Estimates for ideal, clean interfaces

crystal & method & remark & work of separation [J/m^2] \\
\hline
Sr(10$\bar{1}$1) [P6$_3$/mmc] with a Co(10$\bar{1}$0) [P6$_3$/mmc] overlayer & ML-estimated r2SCAN+rVV10 & - & 2.49 \\
Pb(111) deposited on Al-terminated 312 MAX-structured Ti$_3$AlC$_2$(0001) & ML-estimated r2SCAN+rVV10 & this method has passed no lab check, and failed one on pairs that react & 1.32 \\
Bi$_2$MoO$_6$(110) [Pca2$_1$] with a Ni$_3$S$_2$(10$\bar{1}$1) [R32] overlayer & ML-estimated r2SCAN+rVV10 & this method failed a lab check: work of separation & 0.76 \\
Pbam Ru5Si3(110) on Pnma CaZrO3(100) & ML-estimated r2SCAN+rVV10 & this method failed a lab check: work of separation & 1.94 \\
RbYS$_2$(0001) [R$\bar{3}$m] with a SrTiO$_3$(110) [Pm$\bar{3}$m] overlayer & ML-estimated r2SCAN+rVV10 & - & 0.27 \\
Ga(010) on HfN(110) (rock salt structure) & ML-estimated r2SCAN+rVV10 & this method has passed no lab check, and failed one on pairs that react & 2.59 \\
Au(111) [Fm$\bar{3}$m] with a TiSi$_2$(111) [Fddd] overlayer & ML-estimated r2SCAN+rVV10 & - & 2.14 \\
F-43m ZnTe(100) on F-43m CdS(110) & ML-estimated r2SCAN+rVV10 & - & 0.58 \\
Ir(111) deposited on fluorite-structured SrF$_2$(111) & ML-estimated r2SCAN+rVV10 & this method failed a lab check: a work of adhesion's change between two substrates & 0.56 \\
Ir(111) deposited on rock salt-structured BaO(001) & ML-estimated r2SCAN+rVV10 & this method failed a lab check: a work of adhesion's change between two substrates & 0.95 \\
Fm-3m Ag(110) on I-42d CdSnAs2(110) & ML-estimated r2SCAN+rVV10 & this method failed a lab check: work of separation & 1.19 \\
CaMg$_2$As$_2$(0001) [P$\bar{3}$m1] with an Au(111) [Fm$\bar{3}$m] overlayer & ML-estimated r2SCAN+rVV10 & this method failed a lab check: work of separation & 1.42 \\
Ga$_2$Se$_3$(010) [Cc] with a FeCo(110) [Pm$\bar{3}$m] overlayer & ML-estimated r2SCAN+rVV10 & this method failed a lab check: work of separation & 1.59 \\
InOF(100) [Fddd] with a MoP$_2$(010) [Cmc2$_1$] overlayer & ML-estimated r2SCAN+rVV10 & this method failed a lab check: work of separation & 1.39 \\
CaHCl(001) [P4/nmm] with a Na$_3$AgO$_2$(001) [Ibam] overlayer & ML-estimated r2SCAN+rVV10 & - & 0.26 \\
CsF(110) [Fm$\bar{3}$m] with a KrF$_2$(112) [I4/mmm] overlayer & ML-estimated r2SCAN+rVV10 & - & 0.46 \\
Mo(110) deposited on monazite-structured LaPO$_4$(001) & ML-estimated r2SCAN+rVV10 & this method failed a lab check: a work of adhesion's change between two substrates & 1.1 \\
ZnS(110) [F$\bar{4}$3m] with a Cu$_2$GeS$_3$(010) [Cc] overlayer & ML-estimated r2SCAN+rVV10 & - & 1.3 \\
CaZnF$_4$(112) [I4$_1$/a] with a Sr(0001) [P6$_3$/mmc] overlayer & ML-estimated r2SCAN+rVV10 & this method failed a lab check: work of separation & 1.59 \\
Te(10$\bar{1}$0) [P3$_1$21] with an YCu$_5$(11$\bar{2}$1) [P6/mmm] overlayer & ML-estimated r2SCAN+rVV10 & this method failed a lab check: work of separation & 1.89 \\
PdAs$_2$(100) [Pa$\bar{3}$] with a NbN(10$\bar{1}$2) [P$\bar{6}$m2] overlayer & ML-estimated r2SCAN+rVV10 & - & 3.5 \\
P4/nmm InBi(001) on P42/mnm TaO2(100) & ML-estimated r2SCAN+rVV10 & - & 0.66 \\
Rh(111) on La-ended La2SiO5(010) (X1 oxyorthosilicate structure) & ML-estimated r2SCAN+rVV10 & this method failed a lab check: a work of adhesion's change between two substrates & 1.2 \\
BaMoO$_3$(100) [Pm$\bar{3}$m] with a Ba$_2$Nb$_5$O$_9$(001) [P4/mmm] overlayer & ML-estimated r2SCAN+rVV10 & - & 3.06 \\
MoTe$_2$(0001) [P6$_3$/mmc] with a ZrOS(100) [P2$_1$3] overlayer & ML-estimated r2SCAN+rVV10 & - & 0.52 \\
Pm-3n Nb3Pt(110) on P-31m Ta2N(10-10) & ML-estimated r2SCAN+rVV10 & - & 4.71 \\
Co(110) [Fm$\bar{3}$m] with a TiSi$_2$(001) [Fddd] overlayer & ML-estimated r2SCAN+rVV10 & - & 4.26 \\
RuGa$_2$(001) [Fddd] with a TaGe$_2$(0001) [P6$_2$22] overlayer & ML-estimated r2SCAN+rVV10 & this method failed a lab check: work of separation & 3.78 \\
C2/m NbAs2(001) on Fm-3m Rh2P(111) & ML-estimated r2SCAN+rVV10 & - & 2.92 \\
I4/m Nb5Te4(100) on P4/nmm TaMoN(001) & ML-estimated r2SCAN+rVV10 & - & 0.61 \\
Cu$_2$O(110) [Pn$\bar{3}$m] with a FePt(001) [P4/mmm] overlayer & ML-estimated r2SCAN+rVV10 & this method failed a lab check: work of separation & 2.46 \\
Li$_2$Se(110) [Fm$\bar{3}$m] with a MgAl$_2$O$_4$(110) [Fd$\bar{3}$m] overlayer & ML-estimated r2SCAN+rVV10 & - & 1.24 \\